Within ML-r2SCAN+U+rVV10, CsPFeBr₆ (space group No. 149) is found to have a distance to the next valence band of its spin of 0.19 eV.